formula, symmetry, functional, remark, predicted energy gap [eV]
monoclinic MnYO5, C2/c, ML-HSE06, -, 2.02
Cs2KBi, P63/mmc, an ML model of an optimally tuned hybrid with spin-orbit coupling, -, 0.74
tetragonal Zn4Hg3Mg8SrS16, I-4m2, ML-HSE06, -, 2.83
NaGaGe10H14O11, P-1, ML-HSE06, -, 3.98
orthorhombic CoMoAs, Pnma, ML-HSE06, -, 0.00
Ag2CdZnF8, P-1, ML-HSE06, -, 2.71
monoclinic Ba4AsAuCl2, P2/m, ML-HSE06, -, 0.00
orthorhombic Hg2Mg2CN4, Pnma, ML-HSE06, -, 1.90
Ag3AlP2, P-421m, ML-HSE06, -, 0.57
tetragonal ordered Ga0.5Al0.5Sb, P-4m2, ML-HSEsol, -, 1.05
cubic WNiPb2O6, Fm-3m, ML-HSE06, -, 3.65
monoclinic Al7InLa24O48, Cm, ML-HSE06, -, 5.14
monoclinic AgMgS2O8, C2/m, ML-HSE06, -, 1.79
orthorhombic Cu3Cd8Mg4Te15, Cmmm, ML-HSE06, -, 0.00
trigonal Fr2CrN5O15, P3_221, ML-HSE06, -, 4.70
cubic Be2Ge3O8, P4_332, an ML model of an optimally tuned hybrid with spin-orbit coupling, -, 6.81
orthorhombic WSm2N4, Fddd, ML-HSE06, 4f levels left out, 2.37
monoclinic MnBr3N, P2_1/c, ML-HSE06, -, 2.18
Sr2AsCl, R-3m, ML-HSE06, -, 1.97
monoclinic Fe2Ce6C3Br3, P2/m, ML-HSE06, -, 0.00
monoclinic CaLaSrAl2Si3O13H, P2_1/m, ML-HSE06, -, 6.70
HfTi6Mn2V2Se16, Amm2, ML-HSE06, -, 0.38
orthorhombic Cd2HgSeO2, Cmc2_1, ML-DD-r2SCANH with spin-orbit coupling, -, 0.84
hexagonal ScLuO3, P6_3cm, ML-HSE06, -, 4.76